Formula, Space group, Method, Result
PdPtGe(11-20) surface, "P6₃mc, #186", "ML-BEEF-vdW, on RPBE's structures", adsorption energy of C by BEEF-vdW 3.1 eV
Sm₂RhGe₃(1 1 -1) surface, "Cm, #8", an ML model of the study of adsorption in HSE06+D4 (starting from r²SCAN's structures), adsorption energy of S by HSE06+D4 -2.2 eV